# Values estimated by a neural network (not first-principles results)

Crystal	Space group	System	Theory	Ionization energy [eV]
ZrTcO4	P-421m	(111) surface, from the bulk band edges	ML-r2SCAN	5.75
(110) ZnCdS₂ surface	I4̄2d	from the bulk band edges	ML-HSE06	6.67
Cd2SnAs4	Pnma	(012) surface, from the bulk band edges	ML-r2SCAN	4.77
(201) Y₂PtSe₄ surface	P4₂/n	from the bulk band edges	ML-HSE06	5.69
(100) Bi₂BC₂F surface	Pnma	from the bulk band edges	ML-HSE06	4.90
(100) triclinic Ag₂Mo₂O₇ surface	-	from the bulk band edges	ML-r2SCAN	6.65
(011) Ba₃Y₃LuO₉ surface	F222	from the bulk band edges	ML-HSE06	5.07
(001) AsMnF₅ surface	P2₁2₁2₁	from the bulk band edges	ML-r2SCAN	7.37